Estimates for ideal, clean interfaces

Compound & Theory & Remark & Work of separation [J/m²] \\
\hline
orthorhombic GeSe(001)/orthorhombic Cs2S3(010) stack & surrogate r²SCAN+rVV10 & - & 0.31 \\
hexagonal YCu5(10-10)/trigonal NiTe2(0001) stack & surrogate r²SCAN+rVV10 & - & 2.05 \\
half-Heusler LiAlSi(110)/cubic GeTe(110) stack & surrogate r²SCAN+rVV10 & - & 1.09 \\
tetragonal SrWO4(112)/cubic RbCl(100) stack & surrogate r²SCAN+rVV10 & - & 0.45 \\
orthorhombic HfSi(210)/monoclinic BiVO4(010) stack & surrogate r²SCAN+rVV10 & this method failed a lab check: work of separation & 1.73 \\
P43212 Cu2S(101) on Fm-3m K2Te(110) & surrogate r²SCAN+rVV10 & - & 0.54 \\
Fm-3m Ag(100) on I4/mmm ZrAl3(101) & surrogate r²SCAN+rVV10 & - & 2.39 \\
β-ZrMo2O8(20-1)/cubic BaF2(111) stack & surrogate r²SCAN+rVV10 & - & 0.98 \\
orthorhombic perovskite BaTiO3(010)/trigonal BiPO4(10-10) stack & surrogate r²SCAN+rVV10 & - & 1.09 \\
P42/nmc Nb4O5(100) on Cmcm YGe3(010) & surrogate r²SCAN+rVV10 & - & 2.54 \\
γ-Ni(111)/ε-Ni3N(11-21) stack & surrogate r²SCAN+rVV10 & - & 3.91 \\
monoclinic TiS3(10-1)/cubic GaAs(110) stack & surrogate r²SCAN+rVV10 & - & 0.42 \\
CdI2-type PdTe2(0001)/hexagonal YB2(10-11) stack & surrogate r²SCAN+rVV10 & - & 1.69 \\
hexagonal SrPd5(0001)/L12 VRh3(111) stack & surrogate r²SCAN+rVV10 & - & 4.17 \\
face-centered cubic Th(111)/rhombohedral BaSiF6(11-20) stack & surrogate r²SCAN+rVV10 & this method failed a lab check: work of separation & 0.65 \\
tetragonal Ca4Sb2O(001)/tetragonal AgLaOS(001) stack & surrogate r²SCAN+rVV10 & - & 1.38 \\